Calculated results with some random noise added

Within approximate r2SCAN, Au_i diffusion in BeO [P63mc] (wurtzite, q = -1) (remark: In r2SCAN a form with the displaced host atom further from the guest, or the host further rearranged, lies up to 0.3 eV below the lowest compact form) is found to have a migration barrier (within the (0 0 1) plane) of 1.26 eV.

Mo_i diffusion in In2O3 [Ia-3] (bixbyite, q = +6) was studied in approximate r2SCAN (remark: r2SCAN's barrier changed by -0.56 eV from the smaller supercell to the larger, so it may not be converged in the cell's size; In r2SCAN another form that isn't compact lies up to 0.7 eV below the one that the barrier counts from; The lowest form's or the saddle's largest moves, in the smaller cell and then in HSE06, add up to over 0.8 Å, so HSE06's value is less sure), where its migration barrier (in all three dimensions) equals 2.35 eV.

Within approximate r2SCAN, Cl_i diffusion in CaF2 [Fm-3m] (fluorite-type, q = -1) (remark: In r2SCAN a form with the displaced host atom further from the guest, or the host further rearranged, lies up to 0.5 eV below the lowest compact form; The lowest form's or the saddle's largest moves, in the smaller cell and then in HSE06, add up to over 0.8 Å, so HSE06's value is less sure) is found to have a migration barrier (in all three dimensions) of 0.72 eV.

Within approximate HSE06, C_i diffusion in HfO2 [P21/c] (monoclinic, q = +4) is found to have a migration barrier (along [0 0 1]) of 0.47 eV.